Machine-learning estimates, not calculations

Calculations on As replacing Si next to O replacing C (As_Si–O_C) in beta-SiC with ML-HSE yield a binding energy (positive if they attract) (between neutral defects) of 1.73 eV.